Machine-learning estimates for possibly hypothetical materials

ML-r2SCAN+rVV10 gives C14H14S2 (P21/c, no. 14) a hole mass of 5.0 m_e.
ML-r2SCAN gives B2 Ba1 O6 Te1 (R-3, no. 148) a hole mass of 3.4 m_e.